## Ta(110) on La2SiO5(100) (X1 oxyorthosilicate structure)
ML-r²SCAN+rVV10 results
remark: this method failed a lab check
separation work: 1.49 J m-2

## osmium(101̄0)/1L-SnS₂ contact
ML-r²SCAN+rVV10 with HSE06 band edges results
remark: this method failed a lab check
n-type SBH: 0.84 eV

## bcc copper, Zr in dilute solid solution
ML-DFT (r2SCAN) results
solution energy E_sol (elemental solute reference): 0.82 eV

## bismuth oxychloride (001) with a tungsten(110) overlayer
ML-r²SCAN+rVV10 with HSE06 band edges results
n-type SBH: -0.11 eV

## SrCaPt2Ga2 (P-3m1)
ML-DFT (r2SCAN) results
shear elastic modulus: 22.0 GPa

## iridium ditelluride on top of Cd₂SeTe(110)
ML-DFT (r2SCAN) results
specific interfacial energy: 0.66 J m-2

## Ca4ZrSiO8 (F-43m), (310) surface
ML-DFT (r2SCAN) results
ionization potential: 4.29 eV

## Sc₂GeSn₃ (No. 123)
ML-DFT (r2SCAN) results
predicted bandgap energy: 0.00 eV

## C18H18N2O (P-1), neutral O vacancy, O-rich
ML-hybrid DFT (HSE06) results
formation energy E_f: 3.06 eV

## barium titanate (112̄0) [R3m]/SrMg₂N₂(0001) [P3̄m1] interface
ML-r²SCAN+rVV10 with HSE06 band edges results
valence band offset (BaTiO₃ relative to SrMg₂N₂): -2.95 eV

## Th₅Co₂Cu₂SnPd₂ (No. 160)
ML-DFT (r2SCAN) results
predicted bandgap energy: 0.00 eV

## amorphous Zr13Nb87
ML-r²SCAN+rVV10 results
remark: a learned potential made the glass
formation energy relative to the pure elements: 0.15 eV atom⁻¹